Learned estimates of DFT results (not calculations).

With ML-DFT (r2SCAN), we obtain for a film of PdGa on H-terminated diamond(001) a specific interfacial energy of 1.3 J/m2.
With ML-DFT (r2SCAN), we obtain for a film of Zr5Ge3 on InGaP2(001) a specific interfacial energy of -0.3 J/m2.
Calculations on a film of W5Si3 on Si(110), with Mg segregated at the interface with ML-DFT (r2SCAN) yield a specific interfacial energy of 1.3 J/m2.
With ML-DFT (r2SCAN), we obtain for a film of Zr6FeAl2 on ZnS(001) a specific interfacial energy of -0.6 J/m2.
Calculations on a film of YIn3 on ZnS(001) with ML-DFT (r2SCAN) yield a specific interfacial energy of -0.4 J/m2.
Calculations on a film of TiB2 on 3C-SiC(110) with ML-DFT (r2SCAN) yield a specific interfacial energy of 3.0 J/m2.
With ML-DFT (r2SCAN), we obtain for a film of RhSi on CdZnTe2(110) a specific interfacial energy of 1.3 J/m2.
Calculations on Sc3RuC4 on Si(001) with ML-DFT (r2SCAN) yield a specific interfacial energy of 0.3 J/m2.
Calculations on a film of TaPd3 on ZnS(001) with ML-DFT (r2SCAN) yield a specific interfacial energy of 1.1 J/m2.
Calculations on RuO2 on O-terminated diamond(001) with ML-DFT (r2SCAN) yield a specific interfacial energy of -1.9 J/m2.
With ML-DFT (r2SCAN), we obtain for a film of RuSb on ZnSe(110) a specific interfacial energy of 0.9 J/m2.
Calculations on a film of FeGe on O-terminated diamond(001) with ML-DFT (r2SCAN) yield a specific interfacial energy of -1.2 J/m2.
With ML-DFT (r2SCAN), we obtain for a film of Yb on ZnO(10-10) a specific interfacial energy of -6.7 J/m2.
With ML-DFT (r2SCAN), we obtain for ZrAg on ZnO(0001) a specific interfacial energy of -3.3 J/m2.
With ML-DFT (r2SCAN), we obtain for a film of LaNi3 on GaN(10-10) a specific interfacial energy of 0.4 J/m2.
With ML-DFT (r2SCAN), we obtain for a film of BaSi on Ge(001) a specific interfacial energy of -0.2 J/m2.
Calculations on a film of NiSi2 on CdS(0001) with ML-DFT (r2SCAN) yield a specific interfacial energy of 0.8 J/m2.
Calculations on SrVO3 on AlN(0001) with ML-DFT (r2SCAN) yield a specific interfacial energy of -1.8 J/m2.
Calculations on a film of α-FeSi2 on GaN(0001) with ML-DFT (r2SCAN) yield a specific interfacial energy of 1.0 J/m2.
With ML-DFT (r2SCAN), we obtain for a film of NbIr on GaN(0001) a specific interfacial energy of 1.1 J/m2.
Calculations on Sc5Si3 on AlSb(001) with ML-DFT (r2SCAN) yield a specific interfacial energy of 0.3 J/m2.
With ML-DFT (r2SCAN), we obtain for Ni3Ge on AlGaSb2(001) a specific interfacial energy of 0.8 J/m2.
With ML-DFT (r2SCAN), we obtain for a film of Zr5Si3 on AlN(0001) a specific interfacial energy of 2.1 J/m2.
Calculations on a film of TaPd2 on AlGaAs2(001) with ML-DFT (r2SCAN) yield a specific interfacial energy of 0.7 J/m2.